Machine-learning estimates, not calculations

* MgSe(100)/Rb2Se(110) junction: surrogate r2SCAN+rVV10 W_sep 0.47 J m⁻²
* MoC(10-10)/SnS(100) junction: surrogate r2SCAN+rVV10 (remark: this method failed a lab check: work of separation) W_sep 0.77 J m⁻²
* monoclinic Ga2O3(100)/cubic SrZrO3(110) junction: surrogate r2SCAN+rVV10 W_sep 1.24 J m⁻²
* CuScO2(10-10)/BaPdS2(110) junction: surrogate r2SCAN+rVV10 W_sep 0.47 J m⁻²
* Nb(110) on Ta2Si(101) (CuAl2 structure): surrogate r2SCAN+rVV10 (remark: this method has passed no lab check, and failed one on pairs that react) W_sep 4.43 J m⁻²
* Fm-3m Rh(100) on I-42d CuAlTe2(103): surrogate r2SCAN+rVV10 (remark: this method failed a lab check: work of separation) W_sep 2.91 J m⁻²
* Fm-3m MnO(100) on Fm-3m BaTe(100): surrogate r2SCAN+rVV10 W_sep 0.62 J m⁻²
* GdGaO3(100)/Tm2O3(110) junction: surrogate r2SCAN+rVV10 W_sep 1.97 J m⁻²
* Sr(111)/TaN(11−20) (ε-TaN structure) stack: surrogate r2SCAN+rVV10 (remark: this method has passed no lab check, and failed one on pairs that react) W_sep 1.94 J m⁻²
* Li(110)/Ti-terminated Ti3SiC2(0001) (312 MAX type) stack: surrogate r2SCAN+rVV10 (remark: this method has passed no lab check, and failed one on pairs that react) W_sep 1.92 J m⁻²
* Ca(111)/RuO2(110) (rutile type) stack: surrogate r2SCAN+rVV10 (remark: this method has passed no lab check, and failed one on pairs that react) W_sep 4 J m⁻²
* Cmcm Pd3Te2(010) on P-3m1 Mg3Sb2(0001): surrogate r2SCAN+rVV10 (remark: this method failed a lab check: work of separation) W_sep 1.45 J m⁻²
* Ir3Si(110)/HoMg(110) junction: surrogate r2SCAN+rVV10 W_sep 4.48 J m⁻²
* Na(110)/Ta2C(0001) junction: surrogate r2SCAN+rVV10 W_sep 1.4 J m⁻²
* ZrPtGe(001)/Ga2AsP(100) [zincblende (110)] junction: surrogate r2SCAN+rVV10 (remark: this method failed a lab check: work of separation) W_sep 1.72 J m⁻²
* Si(110)/OsSi(110) junction: surrogate r2SCAN+rVV10 W_sep 3.05 J m⁻²